Machine-learning estimates (not first-principles results):

With ML-DFT (r2SCAN), we obtain for Li3Cd2F7 (I4/mmm) an electron effective mass m* of 0.60 m₀.
With ML-r2SCAN, without spin-orbit coupling, over all directions, we obtain for BaAu2GeO4 (I222) an electron effective mass m* of 0.56 m₀.